{"formula": "KSrV2O6F", "sg": "Immm", "case": "at 300 K", "xc": "ML-r2SCAN", "frequency at 50% cumulative lattice thermal conductivity [cm-1]": 77.9}
{"formula": "MgNa6Si2S8", "sg": "P-1", "case": "at 300 kelvin", "xc": "ML-r2SCAN", "frequency at 50% cumulative lattice thermal conductivity [cm-1]": 40.4}
{"formula": "Sn4Na2O9", "sg": "P-3c1", "case": "at 300 kelvin", "xc": "ML-r2SCAN", "frequency at 50% cumulative lattice thermal conductivity [cm-1]": 57.4}
{"formula": "MnRuMoO6", "sg": "P-1", "case": "at 300 K", "xc": "ML-r2SCAN+U", "frequency at 50% cumulative lattice thermal conductivity [cm-1]": 65.3}
{"formula": "NaB3Se5", "sg": "Pna21", "case": "at 300 kelvin", "xc": "ML-r2SCAN", "frequency at 50% cumulative lattice thermal conductivity [cm-1]": 33.2}
{"formula": "Se3Mg2Sb4", "sg": "Cmce", "case": "at 300 K", "xc": "ML-r2SCAN+rVV10", "frequency at 50% cumulative lattice thermal conductivity [cm-1]": 28.2}
{"formula": "Sn2ZnBeAs4", "sg": "I-4", "case": "at 300 kelvin", "xc": "ML-r2SCAN+rVV10", "frequency at 50% cumulative lattice thermal conductivity [cm-1]": 44.0}
{"formula": "Ba4SiN4", "sg": "P21/c", "case": "at 300 K", "xc": "ML-r2SCAN", "frequency at 50% cumulative lattice thermal conductivity [cm-1]": 36.3}
{"formula": "NiSi(GaO3)2", "sg": "R-3", "case": "at 300 K", "xc": "ML-r2SCAN+U", "frequency at 50% cumulative lattice thermal conductivity [cm-1]": 86.4}
{"formula": "CdNa2S2", "sg": "P3m1", "case": "at 300 kelvin", "xc": "ML-r2SCAN+rVV10", "frequency at 50% cumulative lattice thermal conductivity [cm-1]": 45.0}
{"formula": "CaTi2Be3O8", "sg": "P21", "case": "at 300 K", "xc": "ML-r2SCAN", "frequency at 50% cumulative lattice thermal conductivity [cm-1]": 80.1}
{"formula": "ZrNb2Co5O13", "sg": "R3m", "case": "at 300 K", "xc": "ML-r2SCAN+U", "frequency at 50% cumulative lattice thermal conductivity [cm-1]": 66.4}
{"formula": "TeSe7S16", "sg": "P63mc", "case": "at 300 kelvin", "xc": "ML-r2SCAN+rVV10", "frequency at 50% cumulative lattice thermal conductivity [cm-1]": 27.8}
{"formula": "VAs2O7", "sg": "Fdd2", "case": "at 300 K", "xc": "ML-r2SCAN+U", "frequency at 50% cumulative lattice thermal conductivity [cm-1]": 52.2}
{"formula": "YCaPS", "sg": "R3m", "case": "at 300 kelvin", "xc": "ML-r2SCAN+rVV10", "frequency at 50% cumulative lattice thermal conductivity [cm-1]": 92}
{"formula": "CuSr2As2O8", "sg": "P-1", "case": "at 300 kelvin", "xc": "ML-r2SCAN", "frequency at 50% cumulative lattice thermal conductivity [cm-1]": 49.4}